Calculated results with some random noise added

Crystal  Symmetry  Case  Theory  Remark  Binding energy for (C_O-Y_Al)⁺⁴ from C_O⁺⁴ + Y_Al⁰ (positive means attraction) [eV]
α-Al2O3  #167  C_O–Y_Al pair  approximate HSE06  C_O–Y_Al(+4) may not be converged; the host may rearrange around C_O–Y_Al(+4); C_O(+4) may not be converged  1.05